Machine-learning estimates, not calculations

With ML-HSE06, we obtain for the C_N substitutional defect and Li at an interstitial site on neighbouring sites in sinoite (Si2N2O) a charge-conserving binding energy for C_N(-1) + Li_i(+1) → C_N–Li_i(0) of 1.33 eV.
With ML-predicted HSE06, we obtain for the nearest-neighbour configuration of one C atom in place of a host Si atom and one In atom in place of a host Si atom in 3C-SiC a pair binding energy at total charge 0 of 0.51 eV.
Calculations on C on O's site next to interstitial vanadium (V, which isn't a vacancy) in HfO2 (Pca21) with ML-predicted HSE06 hybrid DFT (remark: shallow levels aren't counted) yield a (+3/+1) transition level above the valence band of 2.48 eV.
With ML-estimated HSE06, we obtain for the Be_Ga-Sn_Zn pair in crystalline InGaZnO4, with Ga and Zn ordered in rows a binding energy with pair and constituents neutral of 3.07 eV.